I4/mmm Sr₁.₈₉Ba₀.₁₁CoO₂Cu₂S₂ (room temperature) — ML-estimated lattice constant a: 3.964 Å

What's the ML-estimated a lattice parameter of SrYSe₂F [P4/nmm]? It's 4.321 Å.

The ML-estimated lattice constant a of LiGdAg2P2 (P-3m1) equals 4.61 Å.

Property summary for Al₀.₁₉₁₁Cr₁.₇₁₉₉Ti₀.₉₅₄V₀.₁₃₅ (space group Fd3̄m): ML-estimated lattice constant a, 8.19 Å.